Predictions of a model fitted to DFT (not calculations).

When Ba3Ca12Al (P4/mmm) is calculated with ML-r2SCAN, the Im ε_inter at ħω = 1 eV is 27.3.

When Sn6Co3SrNa4 (R3m, no. 160) is calculated with ML-r2SCAN, the Im ε_inter at ħω = 1 eV is 22.6.

We ran ML-r2SCAN on Ti3V2C6 (Cmmm) and found that its Im ε_inter at ħω = 1 eV is 26.1.

When InZn2Rh4Ru (P4/mmm, no. 123) is calculated with ML-r2SCAN, the Im ε_inter at ħω = 1 eV is 51.3.